Q: What does ML-r2SCAN+U give for BaCoFeF7 (space group P21/c)?
A: The effective mass of a hole (m*_h) is 35 m_e.

Q: What does ML-r2SCAN+rVV10 give for amorphous Zr68Al26Ge6 oxide (remark: a learned potential made the glass)?
A: The Young's modulus is 140 GPa.

Q: What does ML-r2SCAN+rVV10 give for non-crystalline Ge32As19Sb8Se41 (remark: a learned potential made the glass)?
A: The Young's modulus is 27.9 GPa.

Task: estimate the ML-hybrid DFT (HSE06) result for antisite Cd on the O sublattice in ordered Mg0.8Cd0.2O (space group I-4m2) (remark: further charges may be stable).
Answer: E(+1/0) - E_VBM 2.93 eV